F8 H3 K9 Pb1 in Immm by ML-r²SCAN -> E_coh 3.40 eV per atom
plutonium tin iodide (PuSn7I8) in I4mm by ML-r²SCAN+rVV10 -> lightness (L*) 69.5